At the ML-r2SCAN+U level, Cr2 Cu1 O6 V1 (space group R3, No. 146) shows an in-plane electron effective mass m*_ab of 5.9 mₑ.

According to ML-r2SCAN meta-GGA, Ga1 Nd1 O6 Sc2 (space group R3, No. 146) has an in-plane electron effective mass m*_ab of 2.31 mₑ.

At the ML-r2SCAN+rVV10 level, Ba3 Se7 Zr2 (space group I4/mmm, No. 139) shows an in-plane electron effective mass m*_ab of 0.158 mₑ.

At the ML-r2SCAN meta-GGA level, Fr1 N2 V1 (space group I-42d, No. 122) shows an in-plane electron effective mass m*_ab of 0.58 mₑ.

According to ML-r2SCAN+rVV10, B2 Ca1 Cu2 O6 (space group P-3, No. 147) has an in-plane electron effective mass m*_ab of 5.6 mₑ.

At the ML-r2SCAN+U level, Nb1 O6 Ra2 V1 (space group I4/mmm, No. 139) shows an in-plane electron effective mass m*_ab of 0.59 mₑ.

According to ML-r2SCAN meta-GGA, BaAg2O4 (space group I41/a) has an in-plane electron effective mass m*_ab of 5.8 mₑ.

According to ML-r2SCAN+rVV10, Cl4 Na6 O1 (space group R-3c, No. 167) has an in-plane electron effective mass m*_ab of 0.43 mₑ.

According to ML-r2SCAN+rVV10, ordered Rb0.5Na0.5Br (space group R-3m, No. 166) has an in-plane electron effective mass m*_ab of 0.36 mₑ.

At the ML-r2SCAN meta-GGA level, O8 Sr1 Te2 Zn1 (space group R-3, No. 148) shows an in-plane electron effective mass m*_ab of 0.41 mₑ.

At the ML-r2SCAN meta-GGA level, Ag1 Cu1 F2 S2 Sr2 (space group P-4m2, No. 115) shows an in-plane electron effective mass m*_ab of 0.33 mₑ.

At the ML-r2SCAN meta-GGA level, Ni3 O14 P2 Te1 Zn3 (space group P321, No. 150) shows an in-plane electron effective mass m*_ab of 0.48 mₑ.

According to ML-r2SCAN meta-GGA, F6 Hg1 K1 Tl1 (space group P3m1, No. 156) has an in-plane electron effective mass m*_ab of 0.58 mₑ.

According to ML-r2SCAN+rVV10, As1 Cs1 Na2 Se4 (space group I-4, No. 82) has an in-plane electron effective mass m*_ab of 0.82 mₑ.

At the ML-r2SCAN+rVV10 level, CaAt2 (space group P-3m1) shows an in-plane electron effective mass m*_ab of 0.54 mₑ.

At the ML-r2SCAN+U level, Cd1 Fe4 Na2 O16 V4 (space group P-31m, No. 162) shows an in-plane electron effective mass m*_ab of 6.1 mₑ.